Estimates, from a fitted model

For each compound: ML-estimated longitudinal sound velocity [km/s]; ML-estimated point of fusion [K]
cubic HfSbAs (F-43m, #216) = 4.34 1700
La0.1Ce0.9 = 2.39 840
dysprosium sesquiselenide = 3.93 1900